Learned estimates of DFT results.

Q: What does ML-r²SCAN give for Cu3Ga2 (P4/mbm)?
A: The reflectance (633 nm) is 68.9 %.

Task: estimate the ML-r²SCAN result for Sr3In2Si4 (C2/m).
Answer: reflectance (633 nm) 46.6 %

Q: What does ML-r²SCAN give for Nb9Te2S3 (P21/m)?
A: The reflectance (633 nm) is 54.6 %.

Task: estimate the ML-r²SCAN result for YHfN2 (Fd-3m).
Answer: reflectance (633 nm) 88.7 %

Task: estimate the ML-r²SCAN result for CaRh2Al4 (P4/ncc).
Answer: reflectance (633 nm) 59.3 %

Task: estimate the ML-r²SCAN result for VZn3Pd12 (P4/mmm).
Answer: reflectance (633 nm) 68.6 %

Q: What does ML-r2SCAN+rVV10 give for Am6Bi2Sb3Te (C2/m)?
A: The reflectance (633 nm) is 36.2 %.

Task: estimate the ML-r²SCAN result for HfNbGe2Sb2 (P4mm).
Answer: reflectance (633 nm) 48.6 %

Task: estimate the ML-r²SCAN result for Y4CO3 (P2/c).
Answer: reflectance (633 nm) 76.9 %

Q: What does ML-r²SCAN give for NiNb3Ga2 (C2/m)?
A: The reflectance (633 nm) is 55.4 %.

Task: estimate the ML-r²SCAN result for Ho3Cu4Ga4 (C2/m).
Answer: reflectance (633 nm) 58.6 %

Task: estimate the ML-r²SCAN result for Zr3IrC (Cmcm).
Answer: reflectance (633 nm) 54.9 %

Q: What does ML-r²SCAN give for Ti3ScN2 (Cmcm)?
A: The reflectance (633 nm) is 47.3 %.

Task: estimate the ML-r²SCAN result for In6Mg5Ag (Cmmm).
Answer: reflectance (633 nm) 81.2 %

Task: estimate the ML-r²SCAN result for Y3Mg3RhNiGa (P-6).
Answer: reflectance (633 nm) 59.2 %

Q: What does ML-r2SCAN+U give for Ca3Fe2PdO9 (P-3m1)?
A: The reflectance (633 nm) is 23.9 %.